# Predictions of a model fitted to DFT

[ML-r2SCAN] YZr2V3N3 (Pmm2), (100) surface: surface energy = 1.81 J/m²
[ML-HSE06] tetragonal Fr₄SF₂ (P4̄c2): ΔEf = -1.83 eV atom⁻¹
[ML-r²SCAN+rVV10 with HSE06 band edges] InSb2S4Cl (C2/m), Sn on Sb's site, in the growth that favours it most (remark: further charges may be stable): defect formation energy with EF halfway between the VBM and CBM = 0.37 eV
[ML-r²SCAN+rVV10 with HSE06 band edges] AgAlS₂(101)/Li₂Te(110) junction: valence-band edge of AgAlS₂ above that of Li₂Te = -0.51 eV